Estimates, from a fitted model

For each compound: ML-estimated lattice constant a [ångströms]; ML-estimated polycrystalline shear modulus [GPa]
Al2 B8 Br3 K1 O18 Sr4 (P42nm, No. 102): 11.0 36
Pr0.96In0.04BRuO (P4/nmm): 4.52 67
As2 Ce1 Cr1 (Fm-3m, No. 225): 4.68 47
Pr2Pt2O7 pyrochlore: 10.3 80
CdCu4I6 (P4/mnc): 7.1 11
Cu1 F3 Rb1 (Pm-3m, No. 221): 5.07 29
Mn0.85Fe0.15Ge0.6 (P63/mcm, No. 193): 6.6 58
H2 Na1 O9 Se2 Y1 (P3121, No. 152): 7.9 23
Ba1 Ge1 Pd3 (P4/nmm, No. 129): 5.34 27
Li3MgC2BrO6 (Fd-3m): 10.6 27
Rb2RuF6 (P-3m1): 6.02 13
Gd2 Mn2 O7 (Fd-3m, No. 227): 9.7 100
Co3 Fe14 Nd2 (R-3m, No. 166): 5.88 53
Ga1 H1 Zr1 (P-62c, No. 190): 4.96 75
Ba3CdS4 (Fm-3m): 7.6 24
Sn2Lu (Fm-3m): 4.83 36